Estimated by a model fitted to DFT

With ML-predicted HSE06, we obtain for the Fᵢ–Liᵢ center in 4H-SiC a binding energy (positive if they attract) (F_i(-1) + Li_i(+1) → F_i–Li_i(0)) of 1.09 eV.
With ML-estimated HSE06, we obtain for the v_O–Coᵢ center in monoclinic HfO₂ [P2₁/c, #14] a binding energy (positive if they attract) (v_O(0) + Co_i(+1) → v_O–Co_i(+1)) of 1.16 eV.
Calculations on a vacancy of Al next to interstitial Na in α-Al2O3 [R-3c] with surrogate HSE06 yield a binding energy (positive if they attract) (between neutral defects) of 8.74 eV.
Calculations on the In_Al–N_Al center in w-AlN with estimated HSE06 yield a binding energy (positive if they attract) (Fermi level at the valence band's top) of 0.21 eV.